Machine-learning estimates, not calculations

crystal	symmetry	system	theory	result
silicon	-	single Cl interstitial and interstitial Ni side by side	estimated HSE06	binding energy (positive if they attract) (Cl_i(0) + Ni_i(0) → Cl_i–Ni_i(0)) 0.32 eV
monoclinic HfO2	P21/c	Li on Hf's site next to interstitial O	ML-predicted HSE06	binding energy (positive if they attract) (between neutral defects) 1.75 eV
alpha-quartz SiO2	P3221	Zr_Si-Be_i pair	surrogate HSE06	binding energy of the pair in charge state +1 1.15 eV
rutile titanium dioxide	P4_2/mnm, No. 136	defect pair of a vanadium interstitial defect and a substitutional tin impurity at the titanium site	ML-HSE06 hybrid DFT	pairing energy for neutral defects (positive if bound) 0.02 eV
theta-Al2O3	C2/m	complex of H at an interstitial site and As substituting for O at nearest-neighbour separation	estimated HSE06	pair binding energy for a Fermi level at the conduction band's bottom -0.31 eV
InGaZnO4	P2/m	interstitial F next to interstitial Fe, an ordered alloy	ML-HSE06	binding energy (positive if they attract) (Fermi level at the conduction band's bottom) 0.68 eV
SiGe, ordered as zinc blende (the real alloy is random)	-	first-neighbour pair formed by In on the Si sublattice and In substituting for Ge	ML-predicted HSE06	binding energy at E_F = the conduction band's bottom -0.51 eV
4H-SiC	-	complex of a Be atom occupying a Si site and substitutional Sn on the Si sublattice	ML-HSE06	binding energy (Fermi level at mid-gap) 0.07 eV
wurtzite ZnO	-	C_Zn-Cu_i complex	ML-HSE06	neutral-state association energy 1.42 eV
C	Fd-3m	Lu in place of one C atom paired with a Sb_C substitution	ML-predicted HSE06	binding energy (positive if they attract) (Lu_C(0) + Sb_C(+1) → Lu_C–Sb_C(+1)) 1.28 eV
rutile GeO2	-	C interstitial next to interstitial Cr	ML-predicted HSE06	binding energy (positive if they attract) (C_i(+1) + Cr_i(+1) → C_i–Cr_i(+2)) 1.3 eV
wurtzite AlN	-	Fe atom occupying an Al site next to substitutional Zn on the Al sublattice	ML-estimated HSE06	binding energy of the complex formed via Fe_Al(0) + Zn_Al(0) → Fe_Al–Zn_Al(0) 0.34 eV